Estimates, from a fitted model

Key facts about ScCrCl₆ [R3̄, #148]
• ML-estimated shear modulus μ: 14 GPa
Key facts about Rb₂PtBr₆
• ML-estimated bandgap: 1.25 eV